Compound & Space group & System & Method & Result \\
\hline
Co2Sn & Pnma, no. 62 & (1 0 2) surface & ML-RPBE & adsorption energy of H by RPBE -0.52 eV \\
LiCu2O3 & C2/c & (100) surface & ML-RPBE & adsorption energy of C by RPBE 3.73 eV \\
LaPtN & I4/mmm, no. 139 & (1 0 5) surface & ML-RPBE & adsorption energy of H by RPBE -0.53 eV \\
Sc4Co2Sn5 & C2/m & (100) surface & ML-RPBE & adsorption energy of H by RPBE -0.42 eV \\
YCoGa2 & Cmmm & (131) surface & ML-RPBE & adsorption energy of N by RPBE -0.56 eV \\
CeInCo4 & F-43m, no. 216 & (1 0 0) surface & ML-r²SCAN & adsorption energy of S by r2SCAN -2.81 eV \\
Sn8B3Pt2C3 & P1, no. 1 & (0 0 1) surface & ML-RPBE & adsorption energy of H by RPBE -0.02 eV \\
ZrTa2Zn & Immm & (010) surface & ML-r²SCAN & adsorption energy of F by r2SCAN -2.53 eV \\
Zn3GeTe2 & P63/mmc & (0001) surface & ML-RPBE & adsorption energy of H by RPBE 0.57 eV \\
Nb3Re & Fm-3m, no. 225 & (1 1 0) surface & an ML model of the study of adsorption in HSE06 (starting from r²SCAN's structures) & adsorption energy of O by HSE06 -2.25 eV \\
MnRh3Li2 & P4/mmm, no. 123 & (1 1 0) surface & ML-r²SCAN & adsorption energy of NH3 by r2SCAN -0.99 eV \\
Ni4Al13 & C2/m, no. 12 & (0 1 0) surface & ML-RPBE & adsorption energy of NH2 by RPBE -0.81 eV \\